According to ML-r2SCAN+rVV10, RuAl(110)/MoN(0001) (δ-MoN type) (remark: this method failed a lab check) has a work of separation of 3.67 J/m2.
According to ML-r2SCAN+rVV10, V(110) on TaN-ended Ta2N(10−11) (ε-Fe2N structure) (remark: this method failed a lab check) has a work of separation of 4.27 J/m2.
At the ML-r2SCAN+rVV10 level, CuZn(110)/N-terminated Ti3AlN(111) (antiperovskite type) (remark: this method failed a lab check) shows a work of separation of 2.75 J/m2.
According to ML-r2SCAN+rVV10, La(111)/N-terminated Ta2N(−12−11) (ε-Fe2N type) (remark: this method failed a lab check) has a work of separation of 2.83 J/m2.
According to ML-r2SCAN+rVV10, Ni(111)/TiAl-terminated Ti3AlN(111) (antiperovskite type) (remark: this method failed a lab check) has a work of separation of 5.24 J/m2.
At the ML-r2SCAN+rVV10 level, Mo(110)/W2C(101) (ζ-Fe2N type) (remark: this method failed a lab check) shows a work of separation of 4.89 J/m2.
At the ML-r2SCAN+rVV10 level, CuAu(101)/MoB2(10−14) (rhombohedral MoB2 type) (remark: this method failed a lab check) shows a work of separation of 2.79 J/m2.
According to ML-r2SCAN+rVV10, Sb(0001)/Ni2B(112) (CuAl2 type) (remark: this method failed a lab check) has a work of separation of 1.83 J/m2.
According to ML-r2SCAN+rVV10, Ni(111) on HfN(001) (rock salt structure) (remark: this method failed a lab check) has a work of separation of 3.69 J/m2.
At the ML-r2SCAN+rVV10 level, CuAu(101) on Sn-ended SrSnO3(010) (orthorhombic perovskite structure) (remark: this method failed a lab check) shows a work of separation of 1.43 J/m2.
According to ML-r2SCAN+rVV10, TiAl(101)/HfGeO4(001) (scheelite type) (remark: this method failed a lab check) has a work of separation of 2.20 J/m2.
At the ML-r2SCAN+rVV10 level, Au(111)/TiN(001) (rock salt type) (remark: this method failed a lab check) shows a work of separation of 1.74 J/m2.
According to ML-r2SCAN+rVV10, Pb(001)/IrSi(011) (MnP type) (remark: this method failed a lab check) has a work of separation of 1.49 J/m2.
According to ML-r2SCAN+rVV10, Bi(0001)/HfGeO4(112) (scheelite type) (remark: this method failed a lab check) has a work of separation of 0.67 J/m2.
According to ML-r2SCAN+rVV10, Mo(110)/Ga-terminated Ti2GaC(0001) (211 MAX type) (remark: this method failed a lab check) has a work of separation of 4.25 J/m2.
At the ML-r2SCAN+rVV10 level, Tl(0001) on Ni2Si(100) (Co2Si structure) (remark: this method failed a lab check) shows a work of separation of 1.72 J/m2.
According to ML-r2SCAN+rVV10, Cr(110)/Si3N4(10−10) (α-silicon nitride structure) (remark: this method failed a lab check) has a work of separation of 3.23 J/m2.
At the ML-r2SCAN+rVV10 level, Nb(110)/VN(001) (rock salt type) (remark: this method failed a lab check) shows a work of separation of 3.03 J/m2.
At the ML-r2SCAN+rVV10 level, Pt(111) on Ta2C(0001) (anti-CdI2 structure) (remark: this method failed a lab check) shows a work of separation of 6.13 J/m2.
According to ML-r2SCAN+rVV10, Ag(001) on GeO2(0001) (quartz structure) (remark: this method failed a lab check) has a work of separation of 0.45 J/m2.
At the ML-r2SCAN+rVV10 level, Au(111)/Ca-terminated CaSnO3(010) (orthorhombic perovskite type) (remark: this method failed a lab check) shows a work of separation of 0.81 J/m2.
At the ML-r2SCAN+rVV10 level, AgMg(110)/Y2Si2O7(110) (thortveitite type) (remark: this method failed a lab check) shows a work of separation of 0.88 J/m2.
According to ML-r2SCAN+rVV10, Ir(111)/MoN(10−10) (δ-MoN type) (remark: this method failed a lab check) has a work of separation of 3.26 J/m2.
According to ML-r2SCAN+rVV10, Pd(111) on N-ended Ta2N(11−21) (ε-Fe2N structure) (remark: this method failed a lab check) has a work of separation of 3.05 J/m2.
According to ML-r2SCAN+rVV10, Pt(111) on Ti-ended Ti2GaC(0001) (211 MAX structure) (remark: this method failed a lab check) has a work of separation of 6.15 J/m2.
At the ML-r2SCAN+rVV10 level, Pd(111)/Ti2N(111) (anti-rutile type) (remark: this method failed a lab check) shows a work of separation of 3.96 J/m2.
According to ML-r2SCAN+rVV10, Zn(0001)/TaC(001) (rock salt type) (remark: this method failed a lab check) has a work of separation of 1.32 J/m2.
According to ML-r2SCAN+rVV10, Ca(111)/HfSi(210) (FeB type) (remark: this method failed a lab check) has a work of separation of 1.82 J/m2.
At the ML-r2SCAN+rVV10 level, Fe(110)/MgO(110) (rock salt type) (remark: this method failed a lab check) shows a work of separation of 2.28 J/m2.
At the ML-r2SCAN+rVV10 level, Ti(0001)/CaF2(110) (fluorite type) (remark: this method failed a lab check) shows a work of separation of 1.00 J/m2.
According to ML-r2SCAN+rVV10, NiAl(110)/Ta2C(01−11) (anti-CdI2 type) (remark: this method failed a lab check) has a work of separation of 3.32 J/m2.
According to ML-r2SCAN+rVV10, Y(0001)/Sc-terminated ScB2(11−21) (aluminium diboride type) (remark: this method failed a lab check) has a work of separation of 2.24 J/m2.